A fitted model's guesses for real and hypothetical materials (not calculations).

Formula & Symmetry & Case & Theory & Remark & Result \\
\hline
Fe3In2 & R-3m & (01-15) surface & ML-RPBE & - & DFT-RPBE adsorption energy E_ads of N -0.29 eV \\
BaMgF4 & Cmc21, No. 36 & point defect Cl_{F} & ML-r²SCAN with HSE06 band edges & further charges may be stable & (+1/0) charge transition level above the VBM 1.94 eV \\